ML estimates (not calculations)

Calculations on amorphous Ni48W27Fe10P15 alloy (at.%) with ML-r2SCAN meta-GGA (remark: a learned potential made the glass) yield a formation energy per atom (E_form) of -0.04 eV/atom.

Calculations on a-(HfO2)0.391(La2O3)0.183(SrO)0.225(BaO)0.201 with ML-r²SCAN+rVV10 (remark: a learned potential made the glass) yield a formation energy per atom (E_form) of -3.54 eV/atom.

Calculations on amorphous Y55Zr38Hf7 oxide with ML-r²SCAN+rVV10 (remark: a learned potential made the glass) yield a formation energy per atom (E_form) of -3.77 eV/atom.

With ML-r²SCAN+rVV10, we obtain for a-Hf0.57Al0.43O0.766N0.679 (remark: a learned potential made the glass) a formation energy per atom (E_form) of -2.55 eV/atom.